These calculated values have been blurred a little, so none is exact.

Approximate r²SCAN puts the minimum energy found with respect to the nearest pair for charge -3 and defect–defect distance 4.92 Å for the Mg-N pair (Mg_Hf–N_O) in monoclinic HfO2 at -0.71 eV.
Note that the approximate r²SCAN minimum energy found with respect to the nearest pair for charge +1 and defect–defect distance 4.37 Å for Ti on Al's site next to Y on Al's site in wurtzite AlN (P63mc) is about 0.3 eV.
As for the Ti-Y pair (Ti_Hf–Y_Hf) in m-HfO2, the minimum energy found with respect to the nearest pair for charge -1 and defect–defect distance 4.54 Å with approximate r²SCAN comes out at 0.1 eV.
Estimated minimum energy found with respect to the nearest pair for charge -2 and defect–defect distance 3.56 Å for the Be-Si pair (Be_C–Si_C) in cubic diamond (C) (approximate r²SCAN): about -2.2 eV.
The approximate r²SCAN minimum energy found with respect to the nearest pair for charge +1 and defect–defect distance 3.43 Å for F on O's site next to La on Al's site in alpha-Al2O3 (R-3c) is about 0.37 eV.
We consider the N-Zr pair (N_O–Zr_Sc) in cubic Sc2O3 (#206), for which the approximate r²SCAN minimum energy found with respect to the nearest pair for charge 0 and defect–defect distance 4.18 Å is 0.45 eV.
Q: What is the approximate r²SCAN minimum energy found with respect to the nearest pair for charge +2 and defect–defect distance 4.56 Å for the Mg-Sn pair (Mg_Zn–Sn_Zn) in ZnO? A: 0.22 eV.
What does approximate r²SCAN give for the minimum energy found with respect to the nearest pair for charge 0 and defect–defect distance 4.34 Å of the Ge-Zn pair (Ge_Ga–Zn_Ga) in monoclinic Ga2O3? about 0.5 eV.
Within the approximate r²SCAN approximation, the minimum energy found with respect to the nearest pair for charge +1 and defect–defect distance 3.92 Å for In on Hf's site next to a vacancy of O in monoclinic HfO2 (P21/c) takes the value about 0.6 eV.
